BaHf0.5Ti0.5O3/La0.5Y0.5ScO3 heterostructure grown on PbSnO3(001)
functional: an ML model of a dielectric-dependent hybrid+SOC
remark: this method failed a lab check
hole barrier from the first layer into the second: -0.01 eV

SrSnO3/NaNb0.5Sb0.5O3 heterostructure grown on SrTiO3(001)
functional: an ML model of a dielectric-dependent hybrid+SOC
remark: this method failed a lab check
hole barrier from the first layer into the second: -0.14 eV

SrSnO3/AgTaO3 heterostructure grown on PbHf0.75Ti0.25O3(001)
functional: an ML model of a dielectric-dependent hybrid+SOC
remark: this method failed a lab check
hole barrier from the first layer into the second: -1.13 eV

Sr0.5Pb0.5SnO3/NaNbO3 on CaHfO3(001)
functional: an ML model of a dielectric-dependent hybrid+SOC
remark: this method failed a lab check
hole barrier from the first layer into the second: 0.45 eV

β-Al0.75In0.25GaO3/β-AlGaO3 heterostructure grown on β-Al0.5Ga1.5O3(001)
functional: an ML model of a dielectric-dependent hybrid+SOC
remark: this method failed a lab check
hole barrier from the first layer into the second: 0.11 eV

β-In0.25Ga1.75O3/β-Al1.25In0.25Ga0.5O3 heterostructure grown on β-Al0.25Ga1.75O3(001)
functional: an ML model of a dielectric-dependent hybrid+SOC
remark: this method failed a lab check
hole barrier from the first layer into the second: 0.24 eV

SrSnO3/Pr0.5Bi0.5Al0.25Sc0.75O3 on BiSc0.25In0.75O3(001)
functional: an ML model of a dielectric-dependent hybrid+SOC
remark: this method failed a lab check
hole barrier from the first layer into the second: -1.26 eV

SrSnO3/LaYO3 heterostructure grown on SrHfO3(001)
functional: an ML model of a dielectric-dependent hybrid+SOC
remark: this method failed a lab check
hole barrier from the first layer into the second: -0.60 eV